1. Ta6C2Li (space group P312): ML-r2SCAN E_coh per atom 7.47 eV atom⁻¹
2. Sc4In3O (space group Pmm2): ML-r2SCAN E_coh per atom 4.41 eV atom⁻¹
3. In8B5C8 (space group Amm2): ML-r2SCAN+rVV10 E_coh per atom 5.57 eV atom⁻¹
4. ZnTi2N (space group Cmcm): ML-r2SCAN E_coh per atom 5.07 eV atom⁻¹
5. Rb3NaZn2Sn2 (space group Pm): ML-r2SCAN E_coh per atom 1.81 eV atom⁻¹
6. GaZn2La6 (space group Immm): ML-r2SCAN E_coh per atom 3.50 eV atom⁻¹
7. V3Bi5O16 (space group P2): ML-r2SCAN E_coh per atom 4.82 eV atom⁻¹
8. Ga2AgIn3 (space group Immm): ML-r2SCAN E_coh per atom 2.57 eV atom⁻¹
9. CaBeSi2Sb4 (space group I-4): ML-r2SCAN E_coh per atom 3.22 eV atom⁻¹
10. HgCdLiBaAs2P3 (space group Cmc21): ML-r2SCAN+rVV10 E_coh per atom 3.03 eV atom⁻¹
11. BaLa3Sb2Te2 (space group P4/mmm): ML-r2SCAN+rVV10 E_coh per atom 4.92 eV atom⁻¹
12. SrO2 (space group I41/acd): ML-r2SCAN+rVV10 E_coh per atom 4.65 eV atom⁻¹
13. Hf3SiGeTe3Se6 (space group P1): ML-r2SCAN+rVV10 E_coh per atom 4.74 eV atom⁻¹
14. CaMg2Ni4 (space group I4/mmm): ML-r2SCAN E_coh per atom 3.52 eV atom⁻¹
15. PdLaGeN (space group P4/nmm): ML-r2SCAN E_coh per atom 5.23 eV atom⁻¹
16. ordered Hf0.25Zr0.75Mo2 (space group R3m): ML-r2SCAN E_coh per atom 5.84 eV atom⁻¹
17. Cu3MnZr4 (space group P4/mmm): ML-r2SCAN E_coh per atom 4.80 eV atom⁻¹
18. In6Au5 (space group Immm): ML-r2SCAN E_coh per atom 3.04 eV atom⁻¹
19. Sn5PbSe4 (space group I4/m): ML-r2SCAN+rVV10 E_coh per atom 3.50 eV atom⁻¹
20. CrTi5ScC3 (space group C2/c): ML-r2SCAN E_coh per atom 6.01 eV atom⁻¹
21. V2Sc2O7 (space group P2/m): ML-r2SCAN E_coh per atom 6.56 eV atom⁻¹
22. ordered In3.5Al0.5Te (space group C2/c): ML-r2SCAN+rVV10 E_coh per atom 2.82 eV atom⁻¹
23. Hf3ZnPt12 (space group P4/mmm): ML-r2SCAN E_coh per atom 6.55 eV atom⁻¹
24. PdMnSb6 (space group C2/m): ML-r2SCAN E_coh per atom 3.02 eV atom⁻¹